strontium beryllium zinc telluride (Sr3Be2ZnTe6) (#16) was studied in ML-r²SCAN, where its shear elastic modulus equals 20 GPa.
Within ML-r²SCAN, yttrium gold antimonide (YAuSb) (#194) is found to have a shear elastic modulus of 35 GPa.
Within ML-r²SCAN, the Sc-Bi-W compound Sc3BiW2 (#71) is found to have a shear elastic modulus of 49 GPa.
Within ML-r²SCAN+rVV10, manganese iron sulfide (MnFeS4) (#10) is found to have a shear elastic modulus of 51 GPa.